ML estimates for real and hypothetical materials (not calculations):

| compound | symmetry | theory | V/N [Å^3/atom] |
|---|---|---|---|
| Al2Nb6O11 | P-3m1 | ML-DFT-r2SCAN | 11.8 |
| Na3Pt4Al4 | Cmcm | ML-DFT-r2SCAN | 18.9 |
| O6PtAs2 | P-62m | ML-r²SCAN+rVV10 | 12.7 |
| Mg2Mn4Al2Ge2Pt9 | Cmmm | ML-DFT-r2SCAN | 15.2 |